Output of a DFT surrogate for possibly hypothetical materials.

Calculations on Fe₈₅Cu₁₅ glass with ML-r2SCAN (remark: a learned potential made the glass; the modulus is about 15% above a fully relaxed glass's) yield an elastic modulus (E) of 140 GPa. With ML-r²SCAN+rVV10, we obtain for amorphous Ga₁₆Ge₅₂Te₃₂ (remark: a learned potential made the glass) an elastic modulus (E) of 50 GPa. Calculations on amorphous Ge64Sb28Te8 oxide with ML-r²SCAN+rVV10 (remark: a learned potential made the glass) yield an elastic modulus (E) of 54 GPa. Calculations on amorphous 67SnO₂·25SiO₂·8ZnO with ML-r²SCAN+rVV10 (remark: a learned potential made the glass) yield an elastic modulus (E) of 102 GPa. Calculations on amorphous Zn₈Ge₄₀Te₅₂ with ML-r²SCAN+rVV10 (remark: a learned potential made the glass) yield an elastic modulus (E) of 29 GPa. With ML-r2SCAN, we obtain for Zr₆₆Ni₁₇B₉P₈ glass (remark: a learned potential made the glass; the modulus is about 15% above a fully relaxed glass's) an elastic modulus (E) of 94 GPa. Calculations on amorphous C72N28 at 2.154 g/cm³ with ML-r²SCAN+rVV10 (remark: a learned potential made the glass) yield an elastic modulus (E) of 209 GPa. Calculations on amorphous Ta46As16Te14Se24 with ML-r²SCAN+rVV10 (remark: a learned potential made the glass) yield an elastic modulus (E) of 67 GPa. With ML-r²SCAN+rVV10, we obtain for amorphous Ge₂₅Si₄₃S₃₂ (remark: a learned potential made the glass) an elastic modulus (E) of 58 GPa. Calculations on amorphous Zr63Nb37 oxide with ML-r²SCAN+rVV10 (remark: a learned potential made the glass) yield an elastic modulus (E) of 115 GPa. Calculations on amorphous Ag40Ge29Te31 with ML-r²SCAN+rVV10 (remark: a learned potential made the glass) yield an elastic modulus (E) of 40 GPa. Calculations on amorphous (Ga₂O₃)₀.₇₂₆(ZnO)₀.₁₂₄(WO₃)₀.₁₀₆(In₂O₃)₀.₀₄₄ with ML-r²SCAN+rVV10 (remark: a learned potential made the glass) yield an elastic modulus (E) of 104 GPa. With ML-r²SCAN+rVV10, we obtain for amorphous Hf₀.₆Ti₀.₄O₁.₂₈₆N₀.₄₇₆ (remark: a learned potential made the glass) an elastic modulus (E) of 156 GPa. With ML-r²SCAN+rVV10, we obtain for amorphous 55.4TiO₂·22.3Ta₂O₅·12.8Al₂O₃·9.5SiO₂ (remark: a learned potential made the glass) an elastic modulus (E) of 105 GPa. Calculations on amorphous B₅₄H₄₆ (at.%, 1.967 g/cm3) with ML-r²SCAN+rVV10 (remark: a learned potential made the glass) yield an elastic modulus (E) of 207 GPa. Calculations on amorphous 81.7ZrO₂·18.3La₂O₃ with ML-r²SCAN+rVV10 (remark: a learned potential made the glass) yield an elastic modulus (E) of 116 GPa. Calculations on amorphous 58.7La₂O₃·41.3ZrO₂ with ML-r²SCAN+rVV10 (remark: a learned potential made the glass) yield an elastic modulus (E) of 89 GPa. With ML-r²SCAN+rVV10, we obtain for amorphous Si80Co20 oxynitride with 73% N (remark: a learned potential made the glass) an elastic modulus (E) of 194 GPa. Calculations on amorphous 39.6Ta₂O₅·40.3ZrO₂·9.7Al₂O₃·10.4SiO₂ with ML-r²SCAN+rVV10 (remark: a learned potential made the glass) yield an elastic modulus (E) of 102 GPa. Calculations on amorphous Nb₇₃Sn₁₃Se₁₄ with ML-r²SCAN+rVV10 (remark: a learned potential made the glass) yield an elastic modulus (E) of 113 GPa. Calculations on amorphous Si₅₆C₁₅N₁₇H₁₂ (at.%, 2.019 g/cm3) with ML-r²SCAN+rVV10 (remark: a learned potential made the glass) yield an elastic modulus (E) of 95 GPa. With ML-r2SCAN, we obtain for Ni₄₉Y₃₉Ta₇La₅ glass (remark: a learned potential made the glass; the modulus is about 15% above a fully relaxed glass's) an elastic modulus (E) of 54 GPa. With ML-r²SCAN+rVV10, we obtain for amorphous Al₀.₃₃Hf₀.₂₉La₀.₂₄Si₀.₁₄O₀.₆₈₆N₀.₆₈₆ (remark: a learned potential made the glass) an elastic modulus (E) of 129 GPa. With ML-r²SCAN+rVV10, we obtain for amorphous S43Ca32Zr25 oxide (remark: a learned potential made the glass) an elastic modulus (E) of 61 GPa. Calculations on amorphous Si77K14Zr9 oxide with ML-r²SCAN+rVV10 (remark: a learned potential made the glass) yield an elastic modulus (E) of 54 GPa. With ML-r²SCAN+rVV10, we obtain for amorphous (CaO)₀.₉₄(TiO₂)₀.₀₆ (remark: a learned potential made the glass) an elastic modulus (E) of 70 GPa. Calculations on amorphous (HfO₂)₀.₃₇(GeO₂)₀.₃₆(ZrO₂)₀.₂₇ with ML-r²SCAN+rVV10 (remark: a learned potential made the glass) yield an elastic modulus (E) of 112 GPa. With ML-r²SCAN+rVV10, we obtain for amorphous 53.8MgO·36.3ZrO₂·9.9Al₂O₃ (remark: a learned potential made the glass) an elastic modulus (E) of 134 GPa. With ML-r²SCAN+rVV10, we obtain for amorphous (SiO₂)₀.₉₅₃(La₂O₃)₀.₀₄₇ (remark: a learned potential made the glass) an elastic modulus (E) of 65 GPa. Calculations on amorphous Si₂₇B₂₂P₅₁ with ML-r2SCAN (remark: a learned potential made the glass; the modulus is about 15% above a fully relaxed glass's) yield an elastic modulus (E) of 85 GPa. Calculations on amorphous Zr₀.₉₅Bi₀.₀₅O₁.₇₂N₀.₁₇ with ML-r²SCAN+rVV10 (remark: a learned potential made the glass) yield an elastic modulus (E) of 138 GPa. With ML-r²SCAN+rVV10, we obtain for amorphous (In₂O₃)₀.₄₄₄(SnO₂)₀.₄₉₆(Ga₂O₃)₀.₀₆ (remark: a learned potential made the glass) an elastic modulus (E) of 115 GPa.